# A fitted model's guesses

an amorphous SiO2/HfO2 stack with an oxide layer whose cations are 75% carbon and 25% silver was studied in ML-r2SCAN meta-GGA (remark: a learned potential made the glass; this method failed a lab check; the HfO2 is largely crystalline), where its shift in threshold voltage equals -0.99 V.